Estimated by a model fitted to DFT

ML-estimated r²SCAN+rVV10 run on Pm-3n Mo3Si(110) on Im-3m Na(100) finished: work of separation = 1.59 J/m²
ML-estimated r²SCAN+rVV10 run on monoclinic hafnium triselenide (001)/tetragonal SmSF(001) interface finished: work of separation = 0.29 J/m²
ML-estimated r²SCAN+rVV10 run on Ni(001) on W-ended WC(0001) (tungsten carbide structure) (remark: this method has passed no lab check, and failed one on pairs that react) finished: work of separation = 5.71 J/m²
ML-estimated r²SCAN+rVV10 run on cubic boron phosphide (110)/orthorhombic calcium orthostannate (010) interface finished: work of separation = 2.14 J/m²
ML-estimated r²SCAN+rVV10 run on I-42m V3S(101) on P2/c InNbO4(010) (remark: this method failed a lab check: work of separation) finished: work of separation = 2.55 J/m²
ML-estimated r²SCAN+rVV10 run on lead(II) oxide (001) covered by lanthanum(111) (remark: this method failed a lab check: a work of adhesion's change between two substrates) finished: work of separation = 0.62 J/m²
ML-estimated r²SCAN+rVV10 run on L21 Co2FeAl(100)/tetragonal FeNi(001) interface finished: work of separation = 4.91 J/m²
ML-estimated r²SCAN+rVV10 run on tetragonal TiGa3(001)/cubic LaNi2(111) interface finished: work of separation = 2.34 J/m²
ML-estimated r²SCAN+rVV10 run on hafnium germanate (112) covered by palladium(111) (remark: this method failed a lab check: a work of adhesion's change between two substrates) finished: work of separation = 1.6 J/m²
ML-estimated r²SCAN+rVV10 run on antiperovskite Ti3InN(111)/fcc platinum(110) interface finished: work of separation = 5.38 J/m²
ML-estimated r²SCAN+rVV10 run on I41md NbP(101) on Cmme Pb2OClF(001) (remark: this method failed a lab check: work of separation) finished: work of separation = 1.2 J/m²
ML-estimated r²SCAN+rVV10 run on orthorhombic Pd3B(010)/hexagonal zinc oxide (10-10) interface (remark: this method failed a lab check: work of separation) finished: work of separation = 1.52 J/m²
ML-estimated r²SCAN+rVV10 run on fcc cobalt(110)/cubic niobium carbide (100) interface finished: work of separation = 2.91 J/m²
ML-estimated r²SCAN+rVV10 run on orthorhombic magnesium germanium nitride (010)/perovskite yttrium scandate (100) interface finished: work of separation = 1.69 J/m²
ML-estimated r²SCAN+rVV10 run on P63mc MgTe(10-10) on R-3m RbLuO2(10-14) finished: work of separation = 0.89 J/m²
ML-estimated r²SCAN+rVV10 run on fluorite calcium fluoride (111)/cubic silicon(100) interface finished: work of separation = 0.58 J/m²
ML-estimated r²SCAN+rVV10 run on hexagonal strontium(0001)/rhombohedral RbLaS2(10-11) interface (remark: this method failed a lab check: work of separation) finished: work of separation = 0.52 J/m²
ML-estimated r²SCAN+rVV10 run on hexagonal tantalum disilicide (10-10)/tetragonal CuAu(001) interface finished: work of separation = 3.71 J/m²
ML-estimated r²SCAN+rVV10 run on orthorhombic nickel monosilicide (111)/cubic LaZn(100) interface finished: work of separation = 3.13 J/m²
ML-estimated r²SCAN+rVV10 run on Cmcm SrSn(010) on Pmmn Cu3Al(001) finished: work of separation = 1.33 J/m²
ML-estimated r²SCAN+rVV10 run on tungsten disilicide (101) covered by lanthanum(001) (remark: this method has passed no lab check, and failed one on pairs that react) finished: work of separation = 2.98 J/m²
ML-estimated r²SCAN+rVV10 run on cubic BaNbO3(100)/B2 YAg(100) interface finished: work of separation = 2.32 J/m²
ML-estimated r²SCAN+rVV10 run on orthorhombic YGe3(010)/orthorhombic chromium monoboride (111) interface finished: work of separation = 2.89 J/m²
ML-estimated r²SCAN+rVV10 run on Pnma YCrO3(001) on Pnnm OsAs2(010) finished: work of separation = 1.58 J/m²
ML-estimated r²SCAN+rVV10 run on tetragonal titanium trialuminide (112)/C15 YPt2(110) interface finished: work of separation = 3.42 J/m²
ML-estimated r²SCAN+rVV10 run on tetragonal Ta2Se(001)/orthorhombic V3B4(001) interface finished: work of separation = 1.78 J/m²
ML-estimated r²SCAN+rVV10 run on α-BiTaO4(010)/rhombohedral RbErS2(10-14) interface finished: work of separation = 0.48 J/m²
ML-estimated r²SCAN+rVV10 run on cubic AuZn(100)/hexagonal pentatitanium trisilicide (10-10) interface finished: work of separation = 3.52 J/m²
ML-estimated r²SCAN+rVV10 run on hexagonal nickel nitride (0001)/hexagonal zinc(0001) interface finished: work of separation = 3.56 J/m²
ML-estimated r²SCAN+rVV10 run on CsCl-type YbIn(111)/orthorhombic ditungsten carbide (010) interface finished: work of separation = 3.34 J/m²
ML-estimated r²SCAN+rVV10 run on hexagonal Ta2AlC(0001)/rhombohedral LaCuO3(01-12) interface finished: work of separation = 8.11 J/m²
ML-estimated r²SCAN+rVV10 run on tetragonal iron platinum (001)/rock-salt thorium monophosphide (100) interface finished: work of separation = 3.3 J/m²